Estimates, from a fitted model

For each compound: ML-estimated highest optical phonon frequency [THz]; ML-estimated Debye temperature [K]; ML-estimated formation energy [eV/atom]; ML-estimated bulk modulus B [GPa]; ML-estimated shear modulus [gigapascals]
Zr2NbN 16.9 349 -1.03 163 71
RbV2InO7 (rubidium vanadium indium oxide) 29.5 320 -2.29 46.7 24
orthorhombic SrBaV2O7 (strontium barium vanadium oxide) [Pnma, no. 62] 28.2 326 -2.92 51 26
La2MnTe4 5.34 186 -1.44 45.8 22
MoSe2S9 15.9 184 -0.21 12.9 8
Sr2HgWO6 (strontium mercury tungsten oxide) 25.0 300 -2.42 123 43
LiZrSeN 17.3 396 -1.65 90 55
GdIrTe4 (gadolinium iridium telluride) 5.84 184 -0.77 51 28
NaO8PTa2 35.3 417 -2.85 99 57
orthorhombic Sc4BiO2 (scandium bismuth oxide) [Cmcm, no. 63] 13.6 339 -2.12 112 53
tetragonal Rb2SnBr4 (rubidium tin bromide) [P4/mmm, no. 123] 3.84 130 -1.49 12.4 6.5
K3AsS4 13.0 198 -1.04 18.6 6.8
Cd0.57Hg0.43Te (cadmium mercury telluride) 4.66 146 -0.35 39.9 15
LuS0.05I2.95 6.00 116 -1.50 15.7 9
W6Cl2O11 24.4 301 -1.85 126 58
RbTaRu3O8.98Se0.02 24.0 371 -1.75 131 59